Machine-learning estimates, not calculations

When tetragonal Ba$_{2}$ZrO$_{4}$(110) grown on hexagonal InN(10$\bar{1}$0) is calculated with ML-r2SCAN+rVV10, the work of separation is 1.16 J/m². We ran ML-r2SCAN+rVV10 on the NbC(001)/Pb(001) interface (remark: this method has passed no lab check, and failed one on pairs that react) and found that its work of separation is 0.91 J/m². When the AlN(10$\bar{1}$0)/Fe(110) interface is calculated with ML-r2SCAN+rVV10 (remark: this method failed its lab check), the work of separation is 2.49 J/m². When R-3m PtCoO2(0001) on P-31c Ti6O(0001) is calculated with ML-r2SCAN+rVV10, the work of separation is 7.81 J/m². We ran ML-r2SCAN+rVV10 on hexagonal MoN(10$\bar{1}$0) grown on cubic Rb$_{2}$S(110) (remark: this method failed a lab check: work of separation) and found that its work of separation is 0.85 J/m². When orthorhombic BaH$_{2}$(001) grown on trigonal La$_{2}$O$_{3}$(0001) is calculated with ML-r2SCAN+rVV10, the work of separation is 0.84 J/m². When β-Mo$_{2}$N(001) grown on hexagonal C(0001) is calculated with ML-r2SCAN+rVV10, the work of separation is 0.75 J/m². We ran ML-r2SCAN+rVV10 on pyrite-type RuTe$_{2}$(110) grown on rhombohedral RbLaO$_{2}$(0001) and found that its work of separation is 0.4 J/m². We ran ML-r2SCAN+rVV10 on rhombohedral Bi$_{3}$Se$_{4}$(0001) grown on cubic ScS(100) and found that its work of separation is 0.94 J/m². When Fm-3m Co2FeAl(110) on P6/mmm YSi2(10-11) is calculated with ML-r2SCAN+rVV10, the work of separation is 2.87 J/m². When the MgGa$_{2}$O$_{4}$(001)/Zr(0001) interface is calculated with ML-r2SCAN+rVV10 (remark: this method failed a lab check: a work of adhesion's change between two substrates), the work of separation is 2.37 J/m². We ran ML-r2SCAN+rVV10 on cubic VH$_{2}$(111) grown on fcc Al(110) and found that its work of separation is 1.52 J/m².